{"formula": "AlNb3O9", "sg": "P-6c2, No. 188", "xc": "ML-DFT (r2SCAN)", "ε(0)": 7}